Estimated by a model fitted to DFT

At the ML-predicted HSE06 hybrid DFT level, F on O's site next to I on O's site in monoclinic HfO2 [P21/c] shows a binding energy of the complex for F_O⁺¹ + I_O⁻¹ ⇌ (F_O-I_O)⁰ (energy cost of separating the pair) of 0.94 eV.